Estimates, from a fitted model

compound | ML-estimated energy of formation [eV/atom]
ZrH2WO6, -2.31
AgCP, 0.57
NBr, 0.23
Ga3Br, -0.41
Ca7Sn3As2O16, -2.64
MoBr7, -0.50
SiSnO4, -2.50
Ca3Ga2O6, -2.84
Y2TeS2, -2.16
DyCu2GeS4, -0.97
Na2SrIn2S5, -1.32
tungsten(IV) fluoride (WF4), -2.44
Pt2Au, 0.05
Si3Mo2As2PbO18, -2.11
AgBa2Br5, -2.06
CaCo3H7O9 (P-1), -1.38
Ag12As4S13, -0.16
BaAlGaH8, -0.24
calcium metaplumbate (CaPbO3) (Pnma), -1.98
MgAu2 (P6_3/mmc), -0.43
F6Na2Cs, -1.97
Cs2Ge4O9, -2.04
Ca4Gd6V4O23, -3.32
Ba2Sb2O7, -2.40
SrEr2Se4 (I-43d), -2.17
Sm11Nb3O24, -3.62
trichlorine nitride (NCl3), 0.09
Al5Ni2 (P6_3/mmc), -0.44
NdCo0.99Ni0.01O2.985, -2.58
In2Tm3, -0.51
BaP, -1.18
Zn2N6, 0.43